Output of a DFT surrogate for known or invented materials:

## P6/mmm YSi2(10-10) on I4/mmm Hf3Te2(001)
ML-r2SCAN+rVV10 results
remark: this method failed a lab check
work of separation: 0.4 J/m²

## Pnma Ca2GeO4(010) on Fd-3m C(110)
ML-r2SCAN+rVV10 results
remark: this method failed a lab check
work of separation: 1.3 J/m²

## trigonal PtSe<sub>2</sub>(0001)/rhombohedral BaNiF<sub>6</sub>(11-20) interface
ML-r2SCAN+rVV10 results
remark: this method failed a lab check
work of separation: 0.4 J/m²

## cubic LuN(100)/tetragonal Hf<sub>3</sub>Ge<sub>2</sub>(100) interface
ML-r2SCAN+rVV10 results
remark: this method failed a lab check
work of separation: 2.0 J/m²

## cubic AlP(100)/orthorhombic SrV<sub>2</sub>O<sub>6</sub>(100) interface
ML-r2SCAN+rVV10 results
remark: this method failed a lab check
work of separation: 1.2 J/m²

## cubic NaCl(100)/orthorhombic ZnSb(001) interface
ML-r2SCAN+rVV10 results
remark: this method failed a lab check
work of separation: 0.2 J/m²

## cubic Si(100)/rhombohedral Al<sub>2</sub>O<sub>3</sub>(01-12) interface
ML-r2SCAN+rVV10 results
remark: this method failed a lab check
work of separation: 1.3 J/m²

## tetragonal WO<sub>3</sub>(001)/orthorhombic YAlO<sub>3</sub>(100) interface
ML-r2SCAN+rVV10 results
remark: this method failed a lab check
work of separation: 1.1 J/m²

## rhombohedral Ga<sub>2</sub>O<sub>3</sub>(10-11)/cubic RuGe(100) interface
ML-r2SCAN+rVV10 results
remark: this method failed a lab check
work of separation: 1.6 J/m²

## cubic ScNiSb(110)/cubic AlAs(110) interface
ML-r2SCAN+rVV10 results
remark: this method failed a lab check
work of separation: 1.6 J/m²

## orthorhombic W<sub>2</sub>C(010)/rhombohedral Al<sub>2</sub>O<sub>3</sub>(01-12) interface
ML-r2SCAN+rVV10 results
remark: this method failed a lab check
work of separation: 2.6 J/m²

## orthorhombic InGaN<sub>2</sub>(010) [wurtzite (10-10)]/rhombohedral Ca<sub>2</sub>Pt<sub>3</sub>O<sub>8</sub>(0001) interface
ML-r2SCAN+rVV10 results
remark: this method failed a lab check
work of separation: 1.4 J/m²

## hexagonal WS<sub>2</sub>(0001)/orthorhombic Mg<sub>2</sub>SiO<sub>4</sub>(101) interface
ML-r2SCAN+rVV10 results
remark: this method failed a lab check
work of separation: 0.5 J/m²

## SiO<sub>2</sub>(101) [P4<sub>1</sub>2<sub>1</sub>2]/orthorhombic Sr<sub>2</sub>SnS<sub>4</sub>(010) interface
ML-r2SCAN+rVV10 results
remark: this method failed a lab check
work of separation: 1.6 J/m²

## tetragonal Co<sub>2</sub>B(101)/orthorhombic RuSb<sub>2</sub>(110) interface
ML-r2SCAN+rVV10 results
remark: this method failed a lab check
work of separation: 2.5 J/m²

## orthorhombic LaRh(010)/orthorhombic Ca<sub>2</sub>Si(001) interface
ML-r2SCAN+rVV10 results
remark: this method failed a lab check
work of separation: 1.3 J/m²

## cubic KCl(100)/cubic CoSi<sub>2</sub>(111) interface
ML-r2SCAN+rVV10 results
remark: this method failed a lab check
work of separation: 0.3 J/m²

## monoclinic Nb<sub>2</sub>O<sub>5</sub>(111)/cubic Ge(110) interface, fit 2
ML-r2SCAN+rVV10 results
remark: this method failed a lab check
work of separation: 0.8 J/m²

## Cmcm MgTi2O5(001) on P63/mmc LiNbO2(0001)
ML-r2SCAN+rVV10 results
remark: this method failed a lab check
work of separation: 1.4 J/m²

## R32 Ni3S2(01-12) on Pnma BaCO3(101), fit 2
ML-r2SCAN+rVV10 results
remark: this method failed a lab check
work of separation: 0.6 J/m²

## P-3m1 TiS2(0001) on P4/mmm CoPt(101)
ML-r2SCAN+rVV10 results
remark: this method failed a lab check
work of separation: 1.5 J/m²

## hexagonal Ru(0001)/hexagonal Co(10-11) interface, fit 4
ML-r2SCAN+rVV10 results
remark: this method failed a lab check
work of separation: 5.2 J/m²

## orthorhombic Ca<sub>2</sub>GeO<sub>4</sub>(100)/monoclinic LuNbO<sub>4</sub>(010) interface
ML-r2SCAN+rVV10 results
remark: this method failed a lab check
work of separation: 1.0 J/m²

## tetragonal Sr<sub>2</sub>ZnN<sub>2</sub>(110)/hexagonal Mg(10-10) interface
ML-r2SCAN+rVV10 results
remark: this method failed a lab check
work of separation: 1.2 J/m²

## monoclinic AlGa<sub>3</sub>N<sub>4</sub>(010) [wurtzite (11-20)]/cubic Pb(100) interface
ML-r2SCAN+rVV10 results
remark: this method failed a lab check
work of separation: 1.0 J/m²

## W(111) [Im-3m]/tetragonal InGaAs<sub>2</sub>(112) [zincblende (110)] interface
ML-r2SCAN+rVV10 results
remark: this method failed a lab check
work of separation: 2.9 J/m²

## cubic PbSe(100)/cubic Mg<sub>3</sub>P<sub>2</sub>(100) interface
ML-r2SCAN+rVV10 results
remark: this method failed a lab check
work of separation: 0.8 J/m²

## 4H SiC(0001)A/tetragonal Ca<sub>4</sub>Sb<sub>2</sub>O(001) interface
ML-r2SCAN+rVV10 results
remark: this method failed a lab check
work of separation: 1.9 J/m²

## cubic Co<sub>2</sub>FeAl(110)/cubic FeSi(110) interface
ML-r2SCAN+rVV10 results
remark: this method failed a lab check
work of separation: 4.6 J/m²

## C2/m TaTe2(20-1) on P63/mmc NiSb(10-11)
ML-r2SCAN+rVV10 results
remark: this method failed a lab check
work of separation: 1.1 J/m²

## Pm-3m NiAl(110) on P21/m V2O5(001)
ML-r2SCAN+rVV10 results
remark: this method failed a lab check
work of separation: 1.7 J/m²

## hexagonal GdInO<sub>3</sub>(11-20)/trigonal SnS<sub>2</sub>(0001) interface
ML-r2SCAN+rVV10 results
remark: this method failed a lab check
work of separation: 0.4 J/m²